# Approximate values from a learned model for real and hypothetical materials (not simulated directly)

Compound, Space group, Theory, Result
PbIBr₂, "C2/m, no. 12", ML-r²SCAN, formation energy from the elements -0.7 eV/atom
Mg3Rh4In2, C2/m, ML-r²SCAN, Drude plasma frequency 4.1 eV
PdCoO2 on Cd2SeTe(001), -, ML-r²SCAN, γ_int -1.3 J m⁻²
U2Ga2Fe8SnIr4, Pc, ML-r²SCAN, bulk modulus 161 GPa